ML-r2SCAN+rVV10 predicts that glassy B$_{0.58}$Si$_{0.27}$H$_{0.08}$C$_{0.07}$ (1.777 g/cc) (remark: a learned potential made the glass) has a Young's modulus of 106 GPa.